# Properties predicted by machine learning for real and hypothetical materials (not calculations)

According to ML-HSE, BaSr₂La₄O₉ (#146) has an estimated band gap with spin-orbit coupling of 4.72 eV.